{"compound": "hexagonal Rb3Rh2Cl9", "space_group": "P63/mmc, hexagonal", "system": "300 K", "method": "ML-r2SCAN+rVV10", "median group velocity of heat-carrying phonons [km s⁻¹]": 1.52}
{"compound": "orthorhombic Ca4Hf2GaGe2N9", "space_group": "Pmm2, orthorhombic", "system": "300 K", "method": "ML-r²SCAN", "median group velocity of heat-carrying phonons [km s⁻¹]": 3.07}
{"compound": "monoclinic AlGaGeS4", "space_group": "C2/m, monoclinic", "system": "300 K", "method": "ML-r2SCAN+rVV10", "median group velocity of heat-carrying phonons [km s⁻¹]": 2.50}
{"compound": "AlInGeIr", "space_group": "P213", "system": "at 300 K", "method": "ML-r²SCAN", "median group velocity of heat-carrying phonons [km s⁻¹]": 2.11}
{"compound": "orthorhombic YCuPtS4", "space_group": "Imma, orthorhombic", "system": "300 K", "method": "ML-r²SCAN", "median group velocity of heat-carrying phonons [km s⁻¹]": 2.32}
{"compound": "trigonal RaRhAsO6", "space_group": "P312, trigonal", "system": "300 K", "method": "ML-r²SCAN", "median group velocity of heat-carrying phonons [km s⁻¹]": 2.51}
{"compound": "trigonal RaZrIrO6", "space_group": "P312, trigonal", "system": "300 K", "method": "ML-r²SCAN", "median group velocity of heat-carrying phonons [km s⁻¹]": 2.02}
{"compound": "cubic Cr3B7O13I", "space_group": "F-43c, cubic", "system": "300 K", "method": "ML-r2SCAN+U", "median group velocity of heat-carrying phonons [km s⁻¹]": 4.01}
{"compound": "Sc2Th3N6", "space_group": "R-3c", "system": "at 300 K", "method": "ML-r²SCAN", "median group velocity of heat-carrying phonons [km s⁻¹]": 2.65}
{"compound": "rhombohedral Sr2InN2Br", "space_group": "R-3m, rhombohedral", "system": "300 K", "method": "ML-r²SCAN", "median group velocity of heat-carrying phonons [km s⁻¹]": 2.17}
{"compound": "MgGa2SnP4", "space_group": "I-42m", "system": "at 300 K", "method": "ML-r2SCAN+rVV10", "median group velocity of heat-carrying phonons [km s⁻¹]": 2.88}
{"compound": "orthorhombic KNH2SO3", "space_group": "Pbcm, orthorhombic", "system": "300 K", "method": "ML-r²SCAN", "median group velocity of heat-carrying phonons [km s⁻¹]": 2.13}